compound; space group; functional; remark; result
amorphous Y16Se84; -; ML-r²SCAN+rVV10; a learned potential made the glass; modulus of elasticity in tension 19.4 GPa
SrGa6Al6O19; P63mc; ML-r2SCAN; -; high-frequency dielectric constant 3.43
MoO2(100) (P4_2/mnm)/BaTiO3(110) (P4mm) junction; -; ML-r²SCAN+rVV10; this method failed a lab check; ideal work of separation 1.41 J/m²
Ni3Au2Ga8; Cmmm; ML-r2SCAN; -; ω_p 5.95 eV